Within ML-r2SCAN meta-GGA, MoP on AlGaN2 (10-10) is found to have an interfacial energy γ of 2.03 J m⁻².

the Ti3Ge (100)/NaCl (100) interface was studied in ML-r2SCAN+rVV10 (remark: this method failed a lab check), where its work of separation equals 0.64 J m⁻².

Within ML-r2SCAN+rVV10, tetragonal BaSnN [P4/nmm] is found to have a bulk modulus B0 of 54 GPa.

Within ML-r2SCAN meta-GGA, a-Zr0.61B0.31Co0.08 (remark: a learned potential made the glass) is found to have a formation energy of -0.25 eV/atom.

Within ML-r2SCAN+rVV10, rhombohedral Sr2NBr [R-3m] (remark: without LO-TO splitting) is found to have a highest Γ-point phonon frequency of 385 cm⁻¹.

trigonal V3Te2Se2 [P-3m1] was studied in ML-HSE06 hybrid DFT, where its predicted energy gap equals 0.18 eV.

Within ML-r2SCAN+rVV10, amorphous Sb12Ge8S70Se10 (remark: a learned potential made the glass) is found to have a material density of 3.03 g/cc.

Within ML-r2SCAN+D3, melt-quenched amorphous Te0.74Sb0.26 (remark: a learned potential made the glass) is found to have a predicted bandgap energy with band tails omitted of 0.85 eV.

the InGaAs (56.25% In)/In0.75Al0.25As0.9375P0.0625 heterojunction on a (001) InP substrate was studied in ML-HSE06 + SOC (remark: this method failed a lab check), where its conduction-band offset (In0.75Al0.25As0.9375P0.0625 minus In0.5625Ga0.4375As) equals 0.23 eV.

Within ML-r2SCAN+rVV10, melt-quenched amorphous Si0.52P0.38Al0.1O2.14 (remark: a learned potential made the glass) is found to have a material density of 2.34 g/cc.

Within ML-r2SCAN+rVV10, melt-quenched amorphous Hf0.39Al0.35Si0.26O1.82 (remark: a learned potential made the glass) is found to have a formation energy of -3.33 eV/atom.

the SiGe (3.125% Ge)/SiGe (40.625% Ge) heterojunction on a (001) Si0.5Ge0.5 substrate was studied in ML-HSE06 + SOC (remark: this method failed a lab check), where its conduction-band offset (Si0.59375Ge0.40625 minus Si0.96875Ge0.03125) equals 0.34 eV.

Within ML-r2SCAN+rVV10, cubic ordered Sc0.75In0.25N [Pm-3m] is found to have a bulk modulus B0 of 208 GPa.

An isolated Y solute atom in face-centered cubic Al was studied in ML-r2SCAN meta-GGA, where its solution energy referenced to the solute's elemental chemical potential equals -0.67 eV.

Gd8Y4Th9Ga2As [P-3m1] was studied in ML-r2SCAN meta-GGA, where its E_form equals -0.20 eV/atom.

Within ML-r2SCAN meta-GGA, the (112) facet of tetragonal LaYMn6 [P4/mmm] is found to have an E_surf of 1.17 J m⁻².

the SrNb2O6 (011)/Ca4As2O (001) interface was studied in ML-r2SCAN+rVV10 (remark: this method failed a lab check), where its work of separation equals 1.01 J m⁻².

Within ML-r2SCAN+rVV10, melt-quenched amorphous La0.38Ti0.36Nb0.17Hf0.09O1.89 (remark: a learned potential made the glass) is found to have a material density of 5.56 g/cc.

Within ML-HSE06 hybrid DFT, cobalt incorporated on the magnesium sublattice in rocksaline MgMoN2 (remark: further charges may be stable) is found to have an ε(0/-) − Ev of 0.73 eV.

Pm-3m CsBr(110) on P-1 Fe3Al2Si3(001) was studied in ML-r2SCAN+rVV10 with HSE06 band edges, where its valence-band offset (CsBr minus Fe3Al2Si3) equals -3.53 eV.

HfPdSn (110)/WSe2 (0001) was studied in ML-r2SCAN+rVV10 with HSE06 band edges, where its valence-band offset (HfPdSn minus WSe2) equals 0.66 eV.

amorphous Y0.7Zr0.3O1.41N0.16 on 4H-SiC was studied in ML-r2SCAN with hybrid band edges (remark: a learned potential made the glass; this method failed a lab check), where its ΔEc (Y0.7Zr0.3O1.41N0.16 minus 4H-SiC) equals 0.07 eV.

Within ML-r2SCAN+rVV10, the SrO (100)/La2O2Se (01-11) interface (remark: this method failed a lab check) is found to have a work of separation of 0.69 J m⁻².

Within ML-r2SCAN meta-GGA, an isolated Cu solute atom in fcc Pt is found to have a solution energy referenced to the solute's elemental chemical potential of -0.45 eV.

melt-quenched amorphous Si0.73B0.22Al0.05O1.86 was studied in ML-r2SCAN+rVV10 (remark: a learned potential made the glass), where its formation energy equals -2.89 eV/atom.

Within ML-r2SCAN+rVV10, tetragonal LiRhO2 [P4/nmm] is found to have an electron effective mass of 0.77 m_e.

tetragonal LiSiGaO4 [I-4] was studied in ML-HSE06 hybrid DFT, where its static dielectric constant κ equals 5.96.

the amorphous Sm0.7Ba0.3O0.82N0.35–GaN interface was studied in ML-r2SCAN with hybrid band edges (remark: a learned potential made the glass; this method failed a lab check; 4f levels left out), where its ΔEc (Sm0.7Ba0.3O0.82N0.35 minus GaN) equals 0.38 eV.

Within ML-r2SCAN+rVV10, melt-quenched amorphous Se0.57In0.21Sb0.13Ge0.09 (remark: a learned potential made the glass) is found to have a Young's modulus of elasticity of 27.2 GPa.

Within ML-r2SCAN meta-GGA, crystalline MoVN2 on amorphous HfO2 (remark: a learned potential made the glass; this method failed a lab check) is found to have a metal gate effective work function of 3.99 eV.

Within ML-r2SCAN meta-GGA, orthorhombic Al6TeO12 [Pnma] is found to have a static dielectric constant κ of 10.3.

Within ML-r2SCAN meta-GGA, orthorhombic Mn4CoRu3 [Pmmm] is found to have a plasma frequency ωp of 4.27 eV.